Machine-learning estimates, not calculations

tetragonal BaNb$_{4}$O$_{6}$(001) on top of rhombohedral Ge$_{4}$As$_{2}$Te$_{7}$(0001)
functional: estimated r2SCAN+rVV10
remark: this method failed a lab check: work of separation
work of separation: 0.7 J/m²

cubic Cu$_{3}$TaSe$_{4}$(100) on top of tetragonal HfO$_{2}$(001)
functional: estimated r2SCAN+rVV10
work of separation: 0.59 J/m²

rhombohedral Ba$_{3}$As$_{2}$O$_{8}$(01$\bar{1}$2) on top of hexagonal Si$_{3}$N$_{4}$(10$\bar{1}$0)
functional: estimated r2SCAN+rVV10
work of separation: 1.98 J/m²

monoclinic Pt$_{3}$Si(11$\bar{1}$) on top of cubic Mo$_{3}$Si(110)
functional: estimated r2SCAN+rVV10
work of separation: 4.83 J/m²

Co(0001) on MgF2(110) (rutile structure)
functional: estimated r2SCAN+rVV10
remark: this method failed a lab check: a work of adhesion's change between two substrates
work of separation: 0.64 J/m²

cubic LaCd(110) on top of hexagonal InGaO$_{3}$(11$\bar{2}$0)
functional: estimated r2SCAN+rVV10
remark: this method failed a lab check: work of separation
work of separation: 2.84 J/m²

P63/mcm Hf5Ge3(0001) on P-3m1 TiTe2(0001)
functional: estimated r2SCAN+rVV10
work of separation: 1.8 J/m²

cubic CsCl(110) on top of tetragonal LaOF(100)
functional: estimated r2SCAN+rVV10
work of separation: 0.88 J/m²

cubic LaZn(111) on top of cubic SrTiO$_{3}$(100)
functional: estimated r2SCAN+rVV10
remark: this method failed a lab check: work of separation
work of separation: 2.41 J/m²

Fd-3m YNi2(111) on Pm-3m YPt3(111)
functional: estimated r2SCAN+rVV10
work of separation: 3.41 J/m²

I41/amd TiO2(101) on P21/m PbTi3O7(100)
functional: estimated r2SCAN+rVV10
work of separation: 1.2 J/m²

cubic HoMg(100) on top of cubic CeO$_{2}$(110)
functional: estimated r2SCAN+rVV10
remark: this method failed a lab check: work of separation
work of separation: 3.14 J/m²

cubic InAs(110) on top of orthorhombic Ca$_{2}$Si(011)
functional: estimated r2SCAN+rVV10
work of separation: 1.29 J/m²

hexagonal Sc$_{5}$Ge$_{3}$(10$\bar{1}$0) on top of cubic Ir(100)
functional: estimated r2SCAN+rVV10
work of separation: 5.16 J/m²

cubic LiGa(111) on top of orthorhombic PtGe$_{2}$(110)
functional: estimated r2SCAN+rVV10
work of separation: 1.47 J/m²

cubic Co$_{2}$MnSi(110) on top of hexagonal BN(0001)
functional: estimated r2SCAN+rVV10
remark: this method failed a lab check: work of separation
work of separation: 0.42 J/m²

R-3m Y2C(0001) on C2/m CoGe(001)
functional: estimated r2SCAN+rVV10
work of separation: 3.07 J/m²

hexagonal RhTe(10$\bar{1}$0) on top of rhombohedral NiS(02$\bar{2}$1)
functional: estimated r2SCAN+rVV10
work of separation: 0.84 J/m²

orthorhombic PtGe$_{2}$(010) on top of cubic PaAs(100)
functional: estimated r2SCAN+rVV10
work of separation: 1.92 J/m²

cubic AlP(110) on top of tetragonal CuGaSe$_{2}$(110)
functional: estimated r2SCAN+rVV10
work of separation: 1.71 J/m²

tetragonal Ti$_{5}$Te$_{4}$(110) on top of tetragonal Ca$_{2}$ZnN$_{2}$(001)
functional: estimated r2SCAN+rVV10
remark: this method failed a lab check: work of separation
work of separation: 1.02 J/m²

cubic PrHg(100) on top of tetragonal ZnGa$_{2}$S$_{4}$(100)
functional: estimated r2SCAN+rVV10
remark: this method failed a lab check: work of separation
work of separation: 2.45 J/m²

Cmcm ZrSi(001) on I4/mmm Ca2ZnN2(110)
functional: estimated r2SCAN+rVV10
remark: this method failed a lab check: work of separation
work of separation: 1.77 J/m²

trigonal Mg$_{3}$Nb$_{6}$O$_{11}$(11$\bar{2}$0) on top of cubic InP(110)
functional: estimated r2SCAN+rVV10
work of separation: 1.49 J/m²